Estimated by a model fitted to DFT

compound, space group, case, method, result
monoclinic HfO2, -, nearest-neighbor Na_i–W_Hf pair, ML-estimated HSE06, Eb (energy cost of separating the pair) for neutral defects 1.14 eV
beta-SiC, -, nearest-neighbor Co_i–Cl_C pair, ML-HSE06, Eb (energy cost of separating the pair) for neutral defects 0.27 eV
wurtzite BeO, -, "V_Be-mediated Ga_Be diffusion, -1 charge state", ML-estimated r2SCAN, migration barrier 2.29 eV
α-quartz SiO2, P3221, As on Si's site next to interstitial Cu, surrogate HSE06, Eb (energy cost of separating the pair) for As_Si^{+} + Cu_i^{+} → (As_Si-Cu_i)^{2+} -1.22 eV
ceria (CeO2), -, vanadium in an interstitial position adjacent to a Ge substitutional on Ce, ML-HSE06, Eb (energy cost of separating the pair) for Ge_Ce^{0} + vanadium_i^{2+} → (Ge_Ce-vanadium_i)^{2+} 1.12 eV
β-Si3N4, -, nearest-neighbor Ti_Si–Ag_Si pair, surrogate HSE06, Eb (energy cost of separating the pair) for EF at midgap 0.36 eV
wurtzite GaN, -, nearest-neighbor Li_i–Se_N pair, ML-estimated HSE06, Eb (energy cost of separating the pair) for Se_N^{+} + Li_i^{+} → (Se_N-Li_i)^{2+} -0.35 eV
C-type Y2O3, -, nearest-neighbor Ta_Y–C_O pair, ML-predicted HSE06, Eb (energy cost of separating the pair) for C_O^{2-} + Ta_Y^{2+} → (C_O-Ta_Y)^{0} 2.7 eV